Learned estimates of DFT results (not first-principles results):

Crystal & Symmetry & System & Method & Remark & Result \\
\hline
rhombohedral perovskite-structured LaAlO3(11−20) with a La(111) overlayer & - & - & ML-r²SCAN+rVV10 & this method failed a lab check & work of separation 1.63 J/m² \\
Na2Rb2CeO4 & P21/c & - & ML-r²SCAN & - & mean electron mass 34 electron masses \\
(001) SnLa2Sb2Te3 surface & Cmcm & - & ML-RPBE & - & adsorption energy of N by RPBE 1.28 eV \\
Ra3GeTe2O10 & P63/mmc & - & ML-r²SCAN & - & energy of formation -2.03 eV per atom \\
C2/c BiVO4(010) covered by Fddd RuAl2(111) & - & - & ML-r²SCAN+rVV10 with HSE06 band edges & - & valence offset (film less substrate) 3.13 eV \\
Dy2Zr2O7/Si interface & - & - & ML-r²SCAN with hybrid band edges & a learned potential made the glass; this method failed a lab check; 4f levels left out & electron barrier 1.48 eV \\
(100) ordered Ba0.2Sr0.8Zn surface & P4/mmm & - & ML-RPBE & - & adsorption energy of H by RPBE -0.32 eV \\
Np2O5Cl4 & P-1 & substitutional Se impurity at the Cl site (Se_Cl) & ML-HSE06 & further charges may be stable & transition level above valence band (+1/0) 1.33 eV \\
Sr2ZrO4 & I4/mmm & - & ML-r²SCAN & without LO-TO splitting & top optical phonon 640 cm⁻¹ \\
SrTiO3/Ba0.5Sr0.5Zr0.25Ti0.75O3 grown on BaTiO3(001) & - & - & an ML model of a dielectric-dependent hybrid + spin-orbit coupling & this method failed a lab check & electron barrier from the first layer into the second -0.10 eV \\
P6/mmm LaCu2(10-11) on a Pca21 PtGeSe(010) substrate & - & - & ML-r²SCAN+rVV10 with HSE06 band edges & this method failed a lab check & electron barrier 0.22 eV \\
amorphous lanthanum aluminum niobium oxide (Al/(La+Al+Nb) = 0.3, Nb/(La+Al+Nb) = 0.19) & - & - & ML-r²SCAN+rVV10 & a learned potential made the glass & Young's modulus 89 GPa \\
(10-2) RhSnSb surface & P21/c & - & ML-r²SCAN+rVV10 & - & surface energy 1.09 J/m² \\
GaSnTe2 & P4/mmm & (115) surface & ML-r²SCAN & - & work function 4.44 eV \\
rock salt-structured NaF(001) with a Cd(0001) overlayer & - & - & ML-r²SCAN+rVV10 with HSE06 band edges & - & electron barrier 3.68 eV \\
Na4Sr2TiP4 & Cc & - & ML-r²SCAN & - & energy of formation -0.92 eV per atom \\
Mg5ZnSb4 & P3m1 & - & ML-r²SCAN & - & mean electron mass 0.263 electron masses \\
LiCaP & Pnma & - & ML-r²SCAN+rVV10 & - & estimated band gap 1.59 eV \\
Tl6SBr4 & P4/mnc & - & ML-r²SCAN+rVV10 & - & hole mass 0.45 m_e \\
Zr2Ta4SbP2 & Pmc21 & neutral P vacancy defect (v_P), P-rich chemical potentials & ML-r²SCAN & - & defect formation energy 4.14 eV \\
(10-1) HfZr5Bi6 surface & C2/m & - & ML-r²SCAN & - & work function 3.97 eV \\
Dy2OTe2 & P21/c & substitutional C impurity at the Te site (C_Te), at the chemical potential limit most favorable to the defect & ML-r²SCAN with HSE06 band edges & further charges may be stable & formation energy with Fermi level in mid gap 3.99 eV \\
amorphous gallium aluminum zinc oxide (Al/(Ga+Al+Zn) = 0.42, Zn/(Ga+Al+Zn) = 0.06) & - & - & ML-r²SCAN+rVV10 & a learned potential made the glass & formation energy -2.48 eV/atom \\
Ge0.9375Sn0.0625/In0.25Al0.0625Ga0.6875As grown on GaAs(110) & - & - & ML-HSE06 + spin-orbit coupling & this method failed a lab check & hole barrier from the first layer into the second 0.62 eV \\
CsRbNa2S2 & I4/mmm & - & ML-r²SCAN and r²SCAN+rVV10 & - & static permittivity 8.2 \\
ScGa3FeCo2 & Pnna & - & ML-r²SCAN & - & plasma frequency 2.10 eV \\
MgAu6In & I4/mmm & - & ML-r²SCAN & - & bulk modulus 127 GPa \\
LiMg6NiO8 & I4/mmm & - & ML-r²SCAN+U & - & mean electron mass 1.66 electron masses \\
Cs4U2V2S13 & Pmmn & - & ML-HSE06 & - & estimated band gap 1.62 eV \\
Ta(110) on NiSi2(110) (fluorite structure) & - & - & ML-r²SCAN+rVV10 & this method failed a lab check & work of separation 4.22 J/m² \\
P63/mmc MoSe2(0001)/Fm-3m PbS(110) & - & - & ML-r²SCAN+rVV10 & this method failed a lab check & work of separation 0.32 J/m² \\
Sr2CaLa2P2O11 & P-1 & O vacancy diffusion, ion charge: -2, path: the easiest & ML-HSE06 on a learned potential's paths & - & migration barrier 0.45 eV \\